At the ML-r2SCAN level, Ir2Ag13 (P-1) shows a formation energy per atom of 0.13 eV/atom.

At the ML-r2SCAN level, Ir4CRu (P-6m2) shows an estimated band gap of 0.00 eV.

At the ML-r2SCAN level, Al16Ge8S7O (I4/mcm) shows a high-frequency dielectric constant of 9.5.

According to ML-r2SCAN+rVV10 with HSE06 band edges, NdN (100)/As2Te3 (001) (remark: 4f levels left out) has a valence band discontinuity ΔEv (positive if higher in NdN) of -0.27 eV.

At the ML-r2SCAN level, Ca28Al9Zn (P4/mmm) shows an ωp of 1.76 eV.

According to ML-r2SCAN, RhPtCuZn (F-43m) has an ωp of 5.82 eV.

According to ML-r2SCAN+rVV10, RbYbS2 (R-3m) has an estimated band gap of 0.11 eV.

At the ML-r2SCAN+rVV10 level, Pt(111) on B-ended W2B(001) (CuAl2 structure) (remark: this method failed a lab check) shows an ideal work of separation of 4.48 J m⁻².

At the ML-r2SCAN level, SrMgSn2 (Pnma) shows a bulk modulus B of 39.0 GPa.

According to ML-r2SCAN, amorphous Fe89Al11 (remark: a learned potential made the glass) has a density ρ of 7.14 g/cm^3.

At the ML-r2SCAN level, Lu3Al5O12 garnet shows an average linear thermal expansion coefficient at 300 K of 6.8 ×10⁻⁶ K⁻¹.

According to ML-HSE06, LuAl3O6 (Pca2_1) has an estimated band gap of 6.41 eV.